Estimated by a model fitted to DFT

- rhombohedral Sr2NI(10-14) covered by cubic Th(110): ML-r2SCAN+rVV10 (remark: this method failed a lab check: work of separation) work of interfacial separation 1.1 J m-2
- Zr(0001)/Zr-terminated SrZrO3(010) (orthorhombic perovskite structure) stack: ML-r2SCAN+rVV10 (remark: this method failed a lab check: a work of adhesion's change between two substrates) work of separation (WoS) 2.1 J m-2
- Fm-3m NbC(100) on Pm-3m ThRh3(110): ML-r2SCAN+rVV10 work of interfacial separation 3.4 J m-2
- cubic GaN(111)A covered by hexagonal CuS(0001): ML-r2SCAN+rVV10 (remark: this method failed a lab check: work of separation) work of interfacial separation 2 J m-2
- Zr(0001) on OsB2(110) (ruthenium diboride structure): ML-r2SCAN+rVV10 (remark: this method has passed no lab check, and failed one on pairs that react) work of separation (WoS) 5.1 J m-2
- cubic MgCu2(100) covered by cubic Sc3InN(100): ML-r2SCAN+rVV10 work of interfacial separation 2.6 J m-2
- orthorhombic GdAlO3(001) covered by cubic Ge(111): ML-r2SCAN+rVV10 work of interfacial separation 0.8 J m-2
- cubic HoN(100) covered by orthorhombic Ir2Si(100): ML-r2SCAN+rVV10 (remark: this method failed a lab check: work of separation) work of interfacial separation 2.9 J m-2
- Bi(0001)/NbB(010) (CrB structure) stack: ML-r2SCAN+rVV10 (remark: this method has passed no lab check, and failed one on pairs that react) work of separation (WoS) 1.7 J m-2
- Fm-3m LaH2(111) on R-3m Pt3Te4(0001): ML-r2SCAN+rVV10 work of interfacial separation 2 J m-2
- cubic Ti2C(110) covered by cubic LaMg2(100): ML-r2SCAN+rVV10 work of interfacial separation 2.7 J m-2
- Pm-3n W(111) on Im-3m Fe(110): ML-r2SCAN+rVV10 work of interfacial separation 5.2 J m-2
- SiO2(001) (P41212) covered by orthorhombic CdP2(010): ML-r2SCAN+rVV10 work of interfacial separation 1.9 J m-2
- cubic Ge(100) covered by hexagonal Pt2B(0001): ML-r2SCAN+rVV10 (remark: this method failed a lab check: work of separation) work of interfacial separation 2.7 J m-2
- tetragonal AgAlSe2(101) covered by cubic GaSb(100): ML-r2SCAN+rVV10 work of interfacial separation 0.7 J m-2
- Pmmn Cu3Al(100) on Pm-3m NdZn(110): ML-r2SCAN+rVV10 work of interfacial separation 2.5 J m-2
- P4/mmm CuAu(110) on I-42d AgAlS2(110): ML-r2SCAN+rVV10 (remark: this method failed a lab check: work of separation) work of interfacial separation 1.2 J m-2
- Pm-3n Mo3Si(100) on I4/mmm Ca2ZnN2(001): ML-r2SCAN+rVV10 (remark: this method failed a lab check: work of separation) work of interfacial separation 2.5 J m-2
- orthorhombic K2SO4(001) covered by orthorhombic V6Si5(110): ML-r2SCAN+rVV10 (remark: this method failed a lab check: work of separation) work of interfacial separation 0.2 J m-2
- R-3 Pd20Te7(11-20) on P63/mmc Pm(0001): ML-r2SCAN+rVV10 work of interfacial separation 3.2 J m-2
- tetragonal Ba2TiSi2O8(110) covered by hexagonal AlTi4N3(0001): ML-r2SCAN+rVV10 (remark: this method failed a lab check: work of separation) work of interfacial separation 2.2 J m-2
- tetragonal Ni2B(101) covered by tetragonal IrO2(110): ML-r2SCAN+rVV10 work of interfacial separation 3 J m-2
- tetragonal MgSiAs2(110) covered by cubic GaAs(110): ML-r2SCAN+rVV10 work of interfacial separation 0.9 J m-2
- Cr(110)/ZrC(110) (rock salt structure) stack: ML-r2SCAN+rVV10 (remark: this method has passed no lab check, and failed one on pairs that react) work of separation (WoS) 4.5 J m-2